Values estimated by a neural network for known or invented materials.

[ML-r2SCAN with HSE06 band edges] GaSb(110)–ZrCr2 interface (remark: this method failed a lab check): Schottky barrier Φn = 0.29 eV
[ML-r2SCAN with HSE06 band edges] Zr2Rh on BeTe(110) (remark: this method failed a lab check): Schottky barrier Φn = 1.40 eV
[ML-r2SCAN with HSE06 band edges] ErSi on 6H-SiC(000-1) (remark: this method failed a lab check; 4f levels left out): Schottky barrier Φn = 2.01 eV
[ML-r2SCAN with HSE06 band edges] diamond(110)–CaAl2 interface (remark: this method failed a lab check): Schottky barrier Φn = 4.19 eV
[ML-r2SCAN with HSE06 band edges] O-terminated diamond(110)–LuSi interface (remark: this method failed a lab check): Schottky barrier Φn = 2.78 eV
[ML-r2SCAN with HSE06 band edges] TaNi2Ga on GaN(10-10) (remark: this method failed a lab check): Schottky barrier Φn = 0.87 eV
[ML-r2SCAN with HSE06 band edges] diamond(111)–PtCoO2 interface (remark: this method failed a lab check): Schottky barrier Φn = 3.80 eV
[ML-r2SCAN with HSE06 band edges] SiGe(110)–RuSb interface (remark: this method failed a lab check): Schottky barrier Φn = 0.70 eV
[ML-r2SCAN with HSE06 band edges] ZnS(001)–SrSi interface (remark: this method failed a lab check): Schottky barrier Φn = 0.77 eV
[ML-r2SCAN with HSE06 band edges] AlN(000-1)–VPd2 interface (remark: this method failed a lab check): Schottky barrier Φn = 2.69 eV
[ML-r2SCAN with HSE06 band edges] F-terminated diamond(111)–Ni2Si interface (remark: this method failed a lab check): Schottky barrier Φn = 0.94 eV
[ML-r2SCAN with HSE06 band edges] ScNi2Ga on GaAs(001) (remark: this method failed a lab check): Schottky barrier Φn = 0.32 eV
[ML-r2SCAN with HSE06 band edges] 4H-SiC(0001)–ZrRu2 interface (remark: this method failed a lab check): Schottky barrier Φn = 1.09 eV
[ML-r2SCAN with HSE06 band edges] InAs(110)–Ni3B interface (remark: this method failed a lab check): Schottky barrier Φn = -0.46 eV
[ML-r2SCAN with HSE06 band edges] Ni2Ga3 on 4H-SiC(0001) (remark: this method failed a lab check): Schottky barrier Φn = 1.30 eV
[ML-r2SCAN with HSE06 band edges] α-Ga2O3(0001)–AuZn interface (remark: this method failed a lab check): Schottky barrier Φn = 1.10 eV